Estimated by a model fitted to DFT

| compound | method | remark | work of separation [J/m²] |
|---|---|---|---|
| orthorhombic ScAlN₂(010) [wurtzite (10-10)]/zircon-type GdVO₄(110) junction | ML-predicted r2SCAN+rVV10 | - | 2 |
| Cmcm HfGe2(010) on I4/mmm Dy2O2Te(102) | ML-predicted r2SCAN+rVV10 | this method failed a lab check: work of separation | 1.4 |
| Fm-3m PbTe(110) on F-43m AlAs(110) | ML-predicted r2SCAN+rVV10 | - | 0.5 |
| I4/mcm Ni2B(110) on P-3m1 CaO2H2(0001) | ML-predicted r2SCAN+rVV10 | this method failed a lab check: work of separation | 0.6 |
| orthorhombic Ti₆Ge₅(010)/trigonal Nd₂O₂Se(011̄1) junction | ML-predicted r2SCAN+rVV10 | this method failed a lab check: work of separation | 1 |
| orthorhombic TiSi(210)/orthorhombic InI(010) junction | ML-predicted r2SCAN+rVV10 | this method failed a lab check: work of separation | 0.8 |
| hexagonal Dy(101̄0)/TiSi₂(010) [Cmcm] junction | ML-predicted r2SCAN+rVV10 | - | 3.4 |
| cubic NbN(100)/rock-salt CdO(100) junction | ML-predicted r2SCAN+rVV10 | this method failed a lab check: work of separation | 1.5 |
| CsCl-type ThTe(110)/B2 VTc(100) junction | ML-predicted r2SCAN+rVV10 | - | 3.3 |
| L12 HfIr₃(100)/hexagonal Co(0001) junction | ML-predicted r2SCAN+rVV10 | - | 4.8 |
| hexagonal Zr₃Al₃C₅(0001)/cubic YB₁₂(111) junction | ML-predicted r2SCAN+rVV10 | - | 3.2 |
| hexagonal CaAgAs(101̄0)/trigonal SrZn₂As₂(0001) junction | ML-predicted r2SCAN+rVV10 | - | 1.5 |
| hexagonal Ta₂GaC(0001)/tetragonal CuInS₂(101) junction | ML-predicted r2SCAN+rVV10 | this method failed a lab check: work of separation | 3.2 |
| tetragonal Sn(101)/rhombohedral RbLaO₂(101̄4) junction | ML-predicted r2SCAN+rVV10 | this method failed a lab check: work of separation | 0.6 |
| tetragonal Si₃Ge(110) [diamond structure (100)]/cubic BeS(100) junction | ML-predicted r2SCAN+rVV10 | - | 1 |
| Ca(001) on Li2SiO3(100) (lithium metasilicate structure) | ML-predicted r2SCAN+rVV10 | this method failed a lab check: a work of adhesion's change between two substrates | 0.6 |